crystal  symmetry  system  theory  remark  result
Sr10Be10Sb13  P-1  -  ML-r2SCAN+rVV10  -  rigidity modulus 31 GPa
PbGeO2(11-20)  P-3m1  from the bulk band edges  ML-hybrid DFT (HSE06)  -  ionization energy 5.0 eV
Pd(Ba) alloy at 400 K  -  -  ML-DFT (r2SCAN)  -  GB segregation free energy -1.5 eV
BaAc2Al15Ir6  Immm  -  ML-DFT (r2SCAN)  -  average linear thermal expansivity at T = 300 K 9 ppm/K
single-layer molybdenum ditelluride/nickel(111)  -  -  ML-r2SCAN+rVV10  -  unrelaxed work of adhesion 1.4 J m⁻²
vanadium dihydride on top of silicon(111), with Sn segregated at the interface  -  -  ML-r2SCAN with HSE06 band edges  this method failed a lab check  φBn 0.3 eV
Cs2Be3S4  Ibam  -  ML-r2SCAN+rVV10  -  average LTC at 300 K excluding isotope scattering, from r2SCAN Boltzmann transport calculations 3 W/(m K)
Sb0.47Se0.31Ge0.17Co0.05 glass  -  -  ML-r2SCAN+rVV10  a learned potential made the glass  Young's modulus E 31 GPa
Pt9CuAl2  P4/mmm  -  ML-DFT (r2SCAN)  -  estimated E_gap 0.0 eV
Ag2HgSiTe4  I-42m  -  ML-r2SCAN+rVV10  without LO-TO splitting  highest phonon wavenumber at q = 0 (without LO–TO splitting) 351 cm^-1
Ca(C2H2Se4)(C2Se4)·2H2O  C2/c  -  ML-r2SCAN+rVV10  -  mh 1.6 m_e
Fe3Co(110)  Fm-3m  -  ML-DFT (r2SCAN)  -  vacuum work function 4.8 eV